{"compound": "Cu9Sb2Te", "space_group": "P4/mmm", "method": "ML-r2SCAN", "width of the hyperbolic region [eV]": 0.000}
{"compound": "SrNi2Si3", "space_group": "R-3m", "method": "ML-r2SCAN", "width of the hyperbolic region [eV]": 0.000}